Machine-learning estimates, not calculations

According to ML-predicted HSE06, a single Al atom replacing C and one H atom in an interstitial position side by side in 4H-SiC in P63mc (remark: shallow levels aren't counted) has a transition level for +1/0 relative to the VBM of 0.75 eV. According to surrogate HSE06, Hf on Ge's site next to interstitial Mn in quartz-type GeO2 (remark: shallow levels aren't counted) has a thermodynamic charge transition level (+2/+1) from the valence band of 2.77 eV. At the ML-estimated HSE06 level, the Sr_Zn-N_i complex in zinc-blende ZnSe in F-43m (remark: shallow levels aren't counted) shows a 0/-1 level, VBM-referenced of 1.06 eV. At the surrogate HSE06 level, the 1NN complex of the Ba_Ga substitutional defect with Ta at a site normally held by In in CuAu-I ordered InGaAs2 in P-4m2 (an ordered alloy) (remark: shallow levels aren't counted) shows an energy of the +1/0 transition above the valence band top of 0.59 eV.